Crystal  Space group  Method  Absorption cross section per particle volume (C_abs/V) for a small sphere immersed in water, 400 to 700 nm [μm²/μm³]
B2 CdNd  -  ML-r²SCAN  18.6
titanium copper telluride (Ti8Cu3Te)  C2/m  ML-r²SCAN  14.2
intermetallic SrMg2Al9  R-3m  ML-r²SCAN  7.12
Ge4Ni15Sb  P4/mmm  ML-r²SCAN  17.3
Sr2LaIn3  Cmmm  ML-r²SCAN  22.4
indium zinc iron oxide (In2ZnFeO6)  R-3  ML-r²SCAN  8.72
calcium palladium tin antimonide (CaPd2SnSb)  P4/nmm  ML-r²SCAN  32.7
NbTcBe4  F-43m  ML-r²SCAN  9.7
BiIn2S8Te  Cmmm  ML-r²SCAN  8.46
lanthanum platinum phosphide (La2Pt6P)  C2/m  ML-r²SCAN  15.3
Ba2AlGe3  Pmm2  ML-r²SCAN  13.9
ScNi2PdB  P4/mmm  ML-r²SCAN  15.7
nickel ruthenium magnesium nitride (Ni2RuMgN)  P-3m1  ML-r²SCAN  18.7
neodymium tantalum indium telluride (Nd4Ta6InTe12)  I-4m2  ML-r²SCAN  9.7
intermetallic ZrW5Rh4  P6_3/mmc  ML-r²SCAN  10.0
intermetallic Ti2CoAl8  P4/mmm  ML-r²SCAN  13.2